Q: What does ML-HSE06 + SOC give for the interface of GaAsSb (Sb fraction 0.3125) with InAlSb (In fraction 0.1875), (001) orientation, at the in-plane lattice constant of GaAs (remark: this method failed a lab check)?
A: The valence band lineup (GaAs0.6875Sb0.3125 measured from In0.1875Al0.8125Sb) is -0.38 eV.

Task: estimate the ML-HSE06 + SOC result for Al0.4375Ga0.5625N/Mg0.125Cd0.125Zn0.75O on Al0.9375Ga0.0625N(0001) (remark: this method failed a lab check).
Answer: valence band lineup (Al0.4375Ga0.5625N measured from Mg0.125Cd0.125Zn0.75O) -0.45 eV